YPt3 contact on AlN(0001) by ML-r²SCAN with HSE06 band edges (remark: this method failed a lab check) => hole barrier 2.55 eV
Na2Sr3SnO6 (space group C2/m) by ML-r²SCAN shifted to the HSE06 gap => Abbe number 35.5